| compound | functional | remark | result |
|---|---|---|---|
| HgCdTe₂ (100) [zincblende (110)]/Cu₃VSe₄ (110) heterointerface | ML-r2SCAN+rVV10 with HSE06 band edges | - | ΔEv (HgCdTe₂ relative to Cu₃VSe₄) 0.1 eV |
| Lu₂WO₆ (001)/La₂Pd₂O₅ (110) heterointerface | ML-r2SCAN+rVV10 with HSE06 band edges | - | ΔEv (Lu₂WO₆ relative to La₂Pd₂O₅) -1.8 eV |
| ZnSe (110)/ZnPtF₆ (011̄2) heterointerface | ML-r2SCAN+rVV10 with HSE06 band edges | - | ΔEv (ZnSe relative to ZnPtF₆) 2.9 eV |
| hexagonal BN (0001)/As₂S₃ (010) heterointerface | ML-r2SCAN+rVV10 with HSE06 band edges | - | ΔEv (BN relative to As₂S₃) -0.5 eV |
| SiGe (110)/BaMg₂As₂ (0001) heterointerface | ML-r2SCAN+rVV10 with HSE06 band edges | - | ΔEv (SiGe relative to BaMg₂As₂) 0.7 eV |
| CdTe (110)/BaSnO₃ (100) heterointerface | ML-r2SCAN+rVV10 with HSE06 band edges | - | ΔEv (CdTe relative to BaSnO₃) 2.2 eV |
| NaBr (100)/Bi₂Te₃ (0001) heterointerface | ML-r2SCAN+rVV10 with HSE06 band edges | - | ΔEv (NaBr relative to Bi₂Te₃) -1.6 eV |
| Pa-3 RuTe2(100) on R-3m NaYS2(10-14) | ML-r2SCAN+rVV10 with HSE06 band edges | - | ΔEv (RuTe₂ relative to NaYS₂) 0.6 eV |
| Cmce P(010) on P63/mmc MoS2(0001) | ML-r2SCAN+rVV10 with HSE06 band edges | - | ΔEv (P relative to MoS₂) 1.0 eV |
| GaAs (110)/InGaAs₂ (100) [zincblende (110)] heterointerface | ML-r2SCAN+rVV10 with HSE06 band edges | - | ΔEv (GaAs relative to InGaAs₂) -0.1 eV |
| Si (111)/ZrSe₃ (001) heterointerface | ML-r2SCAN+rVV10 with HSE06 band edges | - | ΔEv (Si relative to ZrSe₃) 0.0 eV |
| Pm-3m Ca3BiN(110) on Fd-3m Si(110), fit 2 | ML-r2SCAN+rVV10 with HSE06 band edges | - | ΔEv (Ca₃BiN relative to Si) 0.6 eV |
| Fm-3m PbTe(100) on I-42d CuBSe2(101) | ML-r2SCAN+rVV10 with HSE06 band edges | - | ΔEv (PbTe relative to CuBSe₂) 0.0 eV |
| NaBr (100)/SiC (110) (F4̄3m) heterointerface | ML-r2SCAN+rVV10 with HSE06 band edges | - | ΔEv (NaBr relative to SiC) -1.8 eV |
| Ba₃V₂O₈ (0001)/Cu₂ZnSiTe₄ (103) heterointerface | ML-r2SCAN+rVV10 with HSE06 band edges | - | ΔEv (Ba₃V₂O₈ relative to Cu₂ZnSiTe₄) -2.4 eV |
| P-1 In4Sn3O12(001) on I-4 ZnIn2Te4(001), fit 2 | ML-r2SCAN+rVV10 with HSE06 band edges | - | ΔEv (In₄Sn₃O₁₂ relative to ZnIn₂Te₄) -2.6 eV |
| KTbS₂ (101̄4)/PtP₂ (100) heterointerface | ML-r2SCAN+rVV10 with HSE06 band edges | 4f levels left out | ΔEv (KTbS₂ relative to PtP₂) -1.2 eV |
| cubic C (100)/CaPtO₃ (110) heterointerface | ML-r2SCAN+rVV10 with HSE06 band edges | - | ΔEv (C relative to CaPtO₃) -0.1 eV |
| Fdd2 Ag2O3(010) on F-43m InP(100) | ML-r2SCAN+rVV10 with HSE06 band edges | - | ΔEv (Ag₂O₃ relative to InP) -1.0 eV |
| TiS₃ (001)/ZrSe₃ (001) heterointerface | ML-r2SCAN+rVV10 with HSE06 band edges | - | ΔEv (TiS₃ relative to ZrSe₃) -0.1 eV |
| Sr₂In₂O₅ (100)/BaMg₂Bi₂ (0001) heterointerface | ML-r2SCAN+rVV10 with HSE06 band edges | - | ΔEv (Sr₂In₂O₅ relative to BaMg₂Bi₂) -1.5 eV |
| AlGa₃N₄ (010) [wurtzite (11-20)]/IrP₃ (110) heterointerface | ML-r2SCAN+rVV10 with HSE06 band edges | - | ΔEv (AlGa₃N₄ relative to IrP₃) -2.5 eV |
| SrTiO₃ (110)/Ba₂BiSbO₆ (011̄2) heterointerface, fit 3 | ML-r2SCAN+rVV10 with HSE06 band edges | - | ΔEv (SrTiO₃ relative to Ba₂BiSbO₆) -1.9 eV |
| BAs (110)/tetragonal BaTiO₃ (110) heterointerface | ML-r2SCAN+rVV10 with HSE06 band edges | - | ΔEv (BAs relative to BaTiO₃) 3.1 eV |
| CsAgO (100)/LiI (100) heterointerface | ML-r2SCAN+rVV10 with HSE06 band edges | - | ΔEv (CsAgO relative to LiI) 0.9 eV |
| rhombohedral InSe (0001)/Sr₂TiO₄ (001) heterointerface | ML-r2SCAN+rVV10 with HSE06 band edges | - | ΔEv (InSe relative to Sr₂TiO₄) -0.4 eV |
| GaP (110)/CdTe (111)B heterointerface | ML-r2SCAN+rVV10 with HSE06 band edges | - | ΔEv (GaP relative to CdTe) -0.1 eV |
| Pbcn BiVO4(001) on Pn-3m Cu2O(111) | ML-r2SCAN+rVV10 with HSE06 band edges | - | ΔEv (BiVO₄ relative to Cu₂O) -2.4 eV |
| Rb₂S (110)/SiO₂ (100) (P4₁2₁2) heterointerface | ML-r2SCAN+rVV10 with HSE06 band edges | - | ΔEv (Rb₂S relative to SiO₂) 3.8 eV |
| Rb₃AuO (110)/SrNb₂O₆ (010) heterointerface, fit 2 | ML-r2SCAN+rVV10 with HSE06 band edges | - | ΔEv (Rb₃AuO relative to SrNb₂O₆) 3.2 eV |
| PbBr₂ (100)/MnO₂ (100) heterointerface | ML-r2SCAN+rVV10 with HSE06 band edges | - | ΔEv (PbBr₂ relative to MnO₂) 0.6 eV |
| CaHI (001)/CaO (100) heterointerface | ML-r2SCAN+rVV10 with HSE06 band edges | - | ΔEv (CaHI relative to CaO) -1.5 eV |